Output of a DFT surrogate for real and hypothetical materials (not calculations).

When 1L WS2 in contact with Cu(111) is calculated with ML-r2SCAN+rVV10 with HSE06 band edges (remark: this method failed a lab check), the electron barrier height is 0.56 eV.
We ran ML-r2SCAN+rVV10 with HSE06 band edges on 1L ZrS2 in contact with Ag(111) (remark: this method failed a lab check) and found that its electron barrier height is 0.29 eV.
We ran ML-r2SCAN+rVV10 with HSE06 band edges on 1L arsenene in contact with Tl(10-10) (remark: this method failed a lab check) and found that its electron barrier height is 0.52 eV.
When 1L α-In2Se3 (tetrahedral In down) in contact with Ti(0001) is calculated with ML-r2SCAN+rVV10 with HSE06 band edges (remark: this method failed a lab check), the electron barrier height is 0.63 eV.
We ran ML-r2SCAN+rVV10 with HSE06 band edges on 1L WSi2N4 in contact with Pd(100) (remark: this method failed a lab check) and found that its electron barrier height is 1.08 eV.
When 1L WSi2N4 in contact with TaS2 is calculated with ML-r2SCAN+rVV10 with HSE06 band edges (remark: this method failed a lab check), the electron barrier height is 2.40 eV.
When 1L GaS in contact with Hf(10-10) is calculated with ML-r2SCAN+rVV10 with HSE06 band edges (remark: this method failed a lab check), the electron barrier height is 1.76 eV.
When 1L BiOCl in contact with Ir(100) is calculated with ML-r2SCAN+rVV10 with HSE06 band edges (remark: this method failed a lab check), the electron barrier height is -0.01 eV.